Q: What does an ML model of a dielectric-dependent hybrid with spin–orbit coupling give for PbGeO3/La0.5Bi0.5GaO3 on LaAl0.25Sc0.75O3(001) (remark: this method failed a lab check)?
A: The conduction band offset (La0.5Bi0.5GaO3 relative to PbGeO3) is 2.89 eV.